Approximate values: calculated results with some random noise added.

With exchange and correlation described by approximate dielectric-dependent hybrid+SOC, the hole barrier from the first layer into the second for K0.5Na0.5Nb0.5Sb0.5O3/PbHf0.5Ti0.5O3 on K0.5Na0.5Nb0.5Sb0.5O3(001) is -1.46 eV.
The transition level below conduction band (+1/0) obtained with approximate hybrid DFT (HSE06) for the nitrogen–lithium complex (N_O–Liᵢ) in alpha-quartz SiO₂ is about 5.31 eV.
With the approximate hybrid DFT (HSE06) functional, the metastable transition level below conduction band (-1/-2) for the aluminum–lanthanum complex (Al_Hf–La_Hf) in HfZrO₄ (Pc, #7, ordered alloy phase) works out to about 4.12 eV.
The approximate hybrid DFT (HSE06) value of the binding energy (positive if they attract) (between neutral defects) for the vacancy–hydrogen complex (Vac_Zn–Hᵢ) in ZnTe (F4̄3m, #216) is about 2.6 eV.
Density functional theory with approximate HSE06+SOC puts the electron barrier from the first layer into the second for CdS0.3125Se0.6875/Cd0.375Mg0.625S0.125Se0.875 on InP(001) at about 0.74 eV.
The approximate hybrid DFT (HSE06) functional places the binding energy (positive if they attract) (between neutral defects) for the carbon–carbon complex (C_O–C_O) in monoclinic ZrO₂ (remark: a level of C_O–C_O may be missing) at about 5.10 eV.
Method: approximate DFT (r2SCAN); property: segregation energy (from the interior of Si0.5Ge0.5); structure: Sn substituting for Ge or Si at the Si₀.₅Ge₀.₅/Si(111) heterointerface (0.65×10¹⁴ atoms/cm²) (remark: the alloy is an ordered stand-in); value: about -0.10 eV.
The approximate DFT (r2SCAN) segregation energy (from the interior of In0.5Al0.5As) for Si in place of Al or In at the interface of In0.5Al0.5As on InP(001) (1.43×10¹⁴ per cm²) is -0.3 eV.
Method: approximate hybrid DFT (HSE06); property: transition level above valence band (-1/-3); structure: Li on Zn's site next to a vacancy of Ga in InGaZnO4 (P2/m, an ordered alloy) (remark: the host may rearrange around Li_Zn–v_Ga(-1); Li_Zn–v_Ga(-3) can rearrange into a lower defect; Li_Zn–v_Ga can rearrange into a lower defect); value: 2.51 eV.
Approximate DFT (r2SCAN) puts the energy relative to the main interface site (in place of As, in the third atomic layer of In0.5Ga0.5As) for substitutional N on the As site at the In₀.₅Al₀.₅As/In₀.₅Ga₀.₅As(001) interface (1.44×10¹⁴ atoms/cm²) at about 0.67 eV.
Density functional theory with approximate hybrid DFT (HSE06) puts the binding energy (positive if they attract) (Fermi level at mid-gap) for the fluorine–silicon complex (F_O–Si_Zn) in wurtzite ZnO at about -1.27 eV.
For the fluorine–vacancy complex (F_O–Vac_Ti) in anatase TiO₂ (I4₁/amd, #141), approximate DFT (r2SCAN) gives the lowest energy found relative to the nearest pair (charge -3, 4.27 Å apart) as 0.4 eV.
The migration barrier (in all three dimensions) that approximate DFT (r2SCAN) assigns to vacancy-mediated rhenium diffusion on the platinum sublattice in fcc Pt is about 2.64 eV.
